According to ML-r²SCAN, U₂Zn₃CdGa₂Se₈ [No. 1] has a bulk modulus of 46 GPa.